Machine-learning estimates, not calculations

We ran estimated HSE06 on Sr substituting for Hf next to the Fe_Hf substitutional defect in polar orthorhombic HfO2 (remark: shallow levels aren't counted) and found that its energy of the 0/-1 transition above the valence band top is 1.28 eV.